Estimates, from a fitted model

compound | ML-estimated Debye temperature [K]
Co₆W₆Si, 395
Sc₀.₉₂V₀.₀₈N₀.₈₆O₀.₁₃, 720
MgBi (P6₃/mmc), 156
Ca0.2Pr0.8Al2Ge2 (P-3m1), 313
EuGe₂Ir₂ (I4/mmm), 231
Nd₂Ga₄Ge₂Ir₂S₉, 276
Rh₁.₀₈Ge₀.₈Sn₀.₂, 313
KSi₃, 384
LaAg₂As₂, 235
La₃Ni₁₃B₂, 367
LuZn3Ge2, 301
Mg₄Cu₅As₄, 288
EuIn₂Rh₂, 203
CeAgGa, 212
Bi₀.₉Cd₀.₁Nb₃, 277
CrCd₀.₁O₀.₉Ge, 399
TaHfW (Im3̄m), 263
Sr₄ZnSi₉, 385
BaMgCo4, 242
Co₂Sn₉As (P6/mmm), 244
La₀.₁Zr₀.₉, 242
NbCaS₂, 420
NiBi₂.₇P₀.₃, 144
H₅Pb₂O₆, 287